Values estimated by a neural network for materials that may not exist (not calculations):

Ag2PtSn2 (P-1, triclinic) was studied in ML-r²SCAN, where its elastic constant (C44) equals 27.5 GPa. Bi2SF4 (Cm, monoclinic) was studied in ML-r²SCAN shifted to the HSE06 gap with spin–orbit coupling, where its refractive index at 589 nm (along c) equals 2.52. Gd2OTe2 (Pnma, orthorhombic) was studied in ML-r²SCAN shifted to the HSE06 gap, where its onset of direct absorption at 10 per μm equals 2.44 eV. Within ML-r²SCAN, BaAg2In2 (C2/m, monoclinic) is found to have an interband ε2 (3 eV) of 8.8. O-site N (N_O) in cubic perovskite strontium metasilicate was studied in ML-r²SCAN with HSE06 band edges (remark: further charges may be stable), where its transition level below conduction band (+1/0) equals 3.47 eV. Within ML-r²SCAN+rVV10, R-3c GaF3(10-14) on F-43m ZnTe(110) is found to have an interface dipole of 2.12 eV. PdSb3 (Cmmm, orthorhombic) was studied in ML-r²SCAN+rVV10, where its highest plasma frequency equals 6.81 eV. Within ML-r²SCAN, RhCd5Pd2 (P-4m2, tetragonal) is found to have a reflectance (dip in reflectance) of 43.6 %.